At the ML-r2SCAN meta-GGA level, La18Gd3In17 (Pmc2_1) shows a resistivity at 300 K of 192 μΩ cm. According to ML-r2SCAN meta-GGA, Ti2Cu3 on GaAs(110) has an interface energy of 0.0 J/m². According to ML-r2SCAN+rVV10, ZrS2 monolayer in contact with TaN(110) has a unrelaxed work of separation of 2.2 J/m². According to ML-r2SCAN meta-GGA, the (1 0 0) surface of zinc pyroarsenate (Zn2As2O7) (P2_1/c) has an ionization potential of 8.1 eV. According to ML-r2SCAN meta-GGA, Mg4Ta2O9 (P6_3/mmc) has a bulk modulus of 148 GPa. According to ML-r2SCAN+rVV10, FrKPNCl12 (P-1) has an electron effective mass of 4 m_e. At the ML-r2SCAN meta-GGA level, N3Se2Ga (Fd-3m) shows a shear modulus of 37 GPa. At the ML-r2SCAN meta-GGA level, K2Pt(ClO3)6 (R-3) shows a hole mass of 19 m_e. According to ML-r2SCAN meta-GGA, Nb2Si2P (P4_2/mcm) has a formation energy of -0.6 eV/atom. At the ML-r2SCAN+rVV10 level, the (0001) surface of Ba2SrTiHgBr6 (R-3m) shows an ionization potential of 4.8 eV. According to ML-r2SCAN meta-GGA, amorphous Sb73Y27 oxynitride with 12% N (remark: a learned potential made the glass) has an estimated gap with tail states of 2.5 eV. According to ML-r2SCAN+rVV10 with HSE06 band edges, a lithium dopant on a magnesium site in MgCdTeSe (R3m) (remark: further charges may be stable) has a transition level above valence band (0/-1) of 0.1 eV. According to ML-r2SCAN meta-GGA, Tl2PdSnSe4 (I4/mcm) has an estimated band gap of 0.3 eV. According to ML-r2SCAN on a learned potential's paths, Y migration by the vacancy mechanism in YAlN2 (Pmc21) (charge: 3, path: the easiest) has a migration barrier of 1.7 eV. According to an ML model of a learned potential, amorphous Ge–Sb–Te–S (5 at.% Ge, 24 at.% Sb, 53 at.% Te and 18 at.% S) has a density of 5.4 g/cm³. At the ML-r2SCAN meta-GGA level, Ca3Ag2Zn (Cmmm) shows a plasma frequency of 5.7 eV. At the ML-r2SCAN+rVV10 level, a BeSiN2(010)/C-type Nd2O3(110) junction (remark: this method failed a lab check) shows a work of separation of 1.9 J/m². At the ML-r2SCAN+rVV10 with HSE06 band edges level, Li3NbO4(100) covered by HfTe3(001) (remark: this method failed a lab check) shows an electron barrier of 3.2 eV. At the ML-r2SCAN+rVV10 with HSE06 band edges level, Ga2Te5(100) covered by SrAg5(11-21), lattice match 2 (remark: this method failed a lab check) shows an electron barrier of 0.7 eV. According to ML-r2SCAN+rVV10, CsSe3S3 (C2/c) has an estimated band gap of 1.2 eV. At the ML-r2SCAN meta-GGA level, DyCu4Au (F-43m) shows a bulk modulus of 134 GPa. At the ML-r2SCAN meta-GGA level, SrCa2ZrIn2Ag2 (F-43m) shows a plasma frequency of 3.0 eV. At the ML-r2SCAN meta-GGA level, BaSc4Ti4O15 (P-3) (remark: without LO-TO splitting) shows a highest zone-center phonon of 795 cm-1. At the ML-r2SCAN meta-GGA level, Ag2Al2Se3S (C2) shows a bulk modulus of 60 GPa.